Please note that all values here are machine-learned estimates of the indicated method's results, not actual calculations or measurements. Some random noise has been added.

Question: For a Na–Na defect pair (Na_i–Na_i) in zincblende zinc sulfide (F-43m), what is the binding energy Eb for neutral defects (energy released on pairing) in ML-predicted HSE06? Answer: 1.0 eV.
In ML-predicted r²SCAN, the relaxed film-substrate work of separation associated with an interface holding boron at a dose of 4.6e14 cm^-2 between In(101) and Al-terminated V₂AlC(0001) (remark: not checked against measurements) is 0.8 J/m^2.
For a system consisting of Fe on Ge(110) with boron substituting for Ge at the interface (remark: an idealized interface), the ML-predicted r²SCAN interface segregation energy is -1.5 eV.
According to ML-predicted r²SCAN+rVV10, the interfacial work of separation (both surfaces relaxed, impurity retained by the one that binds it more strongly) for a film of TiN(001) on B-terminated MgB₂(0001) with a sheet density of 1.0e15 sulfur atoms per cm² at the interface (remark: this method has passed no lab check, and failed one on pairs that react) equals about 1.3 J/m^2.
[ML-predicted r²SCAN] The segregation energy (minimum dopant energy over interface sites minus its energy within the semiconductor) for the aluminum interstitial sitting between the Pb film and the Si(110) surface (remark: an idealized interface) is -2.4 eV.
ML-predicted r²SCAN predicts the bulk-to-interface segregation energy for the molybdenum interstitial at the Si(111) face beneath a layer of TiPt₃ (relaxed from COD 1539263) (remark: an idealized interface) to be about -1.66 eV.
Property: E_bind for neutral pair from neutral constituents (isolated defects minus complex); system: Co_Ge-Ca_Ge in zincblende SiGe (modeled as an ordered alloy); ML-predicted HSE06 value: 0.9 eV.
The ML-predicted HSE06 data give the binding energy (neutral pair from neutral constituents, isolated defects minus complex) for a complex of the Mn interstitial and the Hf interstitial in rock-salt magnesium oxide as 4.4 eV.
In the ML-predicted HSE06 description of the SnTeV complex in diamond-cubic germanium (Fd3̄m), the total binding energy (fully separated minus clustered, neutral charge states throughout) is about 3.2 eV.
Property: separation energy per unit area (after relaxation, impurity kept on the side that minimizes the energy); system: a layer of Sn(100) on a substrate of Ta₂O₅(100) with fluorine at a coverage of 0.50 ML sandwiched between them (remark: not checked against measurements); ML-predicted r²SCAN value: 0.9 J/m^2.
Next is a substitutional boron atom at the interface between Os and Si(110) (remark: an idealized interface), where ML-predicted r²SCAN puts the segregation energy per atom (most stable interface position minus a position inside the semiconductor) at -0.6 eV.
Q: What is the ML-predicted HSE06 complex binding energy for neutral defects (positive means attraction) for W on Si's site next to interstitial N in diamond cubic Si (Fd-3m)? A: about 2.41 eV.
According to ML-predicted HSE06, the binding energy for neutral pair from neutral constituents (positive means attraction) for the F–O complex (F<sub>i</sub>–O<sub>Si</sub>) in zinc-blende SiGe (alloy with ordered site occupancy) equals 1.8 eV.
